{"compound": "rhombohedral ScNbSi62", "space_group": "R3m", "method": "ML-DFT-r2SCAN", "net magnetic moment μ [Bohr magnetons per atom]": 0.000}